These calculated values have been blurred a little, so none is exact

formula  symmetry  system  functional  remark  energy gain upon Sc_Hf(-1) + Ta_Hf(-5) → Sc_Hf–Ta_Hf(-6) [eV]
o-HfO2  Pca21  Sc on the Hf sublattice adjacent to substitutional Ta on the Hf site  approximate HSE06  some electrons of Sc_Hf–Ta_Hf(-6) may be the host's own; Sc_Hf–Ta_Hf(-6) may not be converged; some electrons of Ta_Hf(-5) may be the host's own; Ta_Hf(-5) may not be converged  -0.82